Predictions of a model fitted to DFT for materials that may not exist (not first-principles results).

compound & functional & remark & ideal work of separation (W$_{sep}$) [J/m^2] \\
\hline
R$\bar{3}$m RbHoO$_2$(10$\bar{1}$4) on Cmcm SrSn(111) & ML-r2SCAN+rVV10 & this method failed a lab check & 0.66 \\
Pnma Sn$_2$S$_3$(001) on Fm$\bar{3}$m CaS(100) & ML-r2SCAN+rVV10 & this method failed a lab check & 0.32 \\